Machine-learning estimates, not calculations

When interstitial Sn diffusion in orthorhombic Si₂N₂O (Cmc2₁) (orthorhombic, q = +2) is calculated with estimated r2SCAN, the migration barrier is 0.92 eV.

We ran ML-r2SCAN on interstitial In diffusion in tetragonal TiO₂ (I4₁/amd) (anatase, q = +1) and found that its migration barrier is 0.9 eV.

When In on Zn's site next to Y on Zn's site in wurtzite ZnO (P63mc) is calculated with ML-HSE06, the binding energy (positive if they attract) (In_Zn(+1) + Y_Zn(+1) → In_Zn–Y_Zn(+2)) is -0.46 eV.

When Sn at the Si position adjacent to In at the C position in 4H-SiC (P6₃mc) is calculated with surrogate HSE06, the binding energy (positive if they attract) (In_C(+2) + Sn_Si(0) → In_C–Sn_Si(+2)) is 0.11 eV.

We ran ML-HSE06 on F in an interstitial position adjacent to Fe at the Ga position in monoclinic Ga₂O₃ (remark: shallow levels aren't counted) and found that its transition level below conduction band (-1/-2) is 0.12 eV.

When As on In's site next to Si on In's site in bixbyite In2O3 (Ia-3) is calculated with ML-HSE06 (remark: shallow levels aren't counted), the transition level above valence band (+3/+1) is 2.06 eV.

We ran estimated HSE06 on vanadium in an interstitial position adjacent to Zr at the Y position in cubic Y₂O₃ (remark: shallow levels aren't counted) and found that its transition level above valence band (+3/+2) is 3.03 eV.

We ran ML-HSE06 on Ta at the Al position adjacent to Ge at the Al position in α-Al₂O₃ (R3̄c) (remark: shallow levels aren't counted) and found that its transition level above valence band (+1/0) is 5.23 eV.